C9H4CrF2O4 (P-3)
functional: ML-r²SCAN+rVV10
volume scaling exponent of the magnetic moment: 0.05

Sr3TlRu2O9 (P-3m1)
functional: ML-r²SCAN+U
volume scaling exponent of the magnetic moment: 0.27

Nd2Mn3Sb4Se12 (P-1)
functional: ML-r2SCAN
remark: 4f moments left out
volume scaling exponent of the magnetic moment: 0.10

Pb2CuTeO6 (P-1)
functional: ML-r²SCAN+U
volume scaling exponent of the magnetic moment: 0.11